ML-r2SCAN predicts that La3PRh8 [R-3m, no. 166] has an energy width ΔE of the hyperbolic window of 0.00 eV. ML-r2SCAN+rVV10 predicts that PdLaSb2 [P4/nmm, no. 129] has an energy width ΔE of the hyperbolic window of 0.00 eV. ML-r2SCAN predicts that GaRuSr [P4/nmm, no. 129] has an energy width ΔE of the hyperbolic window of 0.00 eV. ML-r2SCAN predicts that Ag5SrMg4 [P4/mmm, no. 123] has an energy width ΔE of the hyperbolic window of 0.00 eV. ML-r2SCAN gives Bi2Ra2O5 [P4/mmm, no. 123] an energy width ΔE of the hyperbolic window of 0.01 eV. ML-r2SCAN+rVV10 gives NbLu3P2S3 [R3m, no. 160] an energy width ΔE of the hyperbolic window of 0.26 eV. ML-r2SCAN gives Al2Ag3Sr2 [C2/m, no. 12] an energy width ΔE of the hyperbolic window of 0.00 eV. ML-r2SCAN gives AlIn2Au [R3m, no. 160] an energy width ΔE of the hyperbolic window of 0.00 eV. ML-r2SCAN gives Zn2Hg4NSb [P4/mmm, no. 123] an energy width ΔE of the hyperbolic window of 0.00 eV. ML-r2SCAN gives AlPt5Sb [P4/mmm, no. 123] an energy width ΔE of the hyperbolic window of 0.00 eV. ML-r2SCAN predicts that In5CrY [P4/mmm, no. 123] has an energy width ΔE of the hyperbolic window of 0.00 eV. ML-r2SCAN predicts that Al2ZnCu5Ge5Pt3 [P3m1, no. 156] has an energy width ΔE of the hyperbolic window of 0.00 eV. ML-r2SCAN predicts that Pt4Mg [R-3m] has an energy width ΔE of the hyperbolic window of 0.00 eV. ML-r2SCAN gives ZrRh2Pt [P4/mmm] an energy width ΔE of the hyperbolic window of 0.00 eV. ML-r2SCAN predicts that AgTi10Sb5 [I422, no. 97] has an energy width ΔE of the hyperbolic window of 0.00 eV. ML-r2SCAN predicts that AuIn2Ca3 [Cmmm, no. 65] has an energy width ΔE of the hyperbolic window of 0.00 eV.